Calculated results with some random noise added

| Compound | Symmetry | System | Functional | Result |
|---|---|---|---|---|
| monoclinic HfO2 | P21/c | Al on Hf's site next to Ta on Hf's site | approximate HSE06 | complex binding energy (Al_Hf[0] + Ta_Hf[+1] -> (Al_Hf–Ta_Hf)[+1], positive = bound) 0.14 eV |
| c-silicon | - | Co interstitial defect next to substitutional Ga | approximate HSE06 | complex binding energy (neutral pair from neutral constituents, positive = bound) 1.69 eV |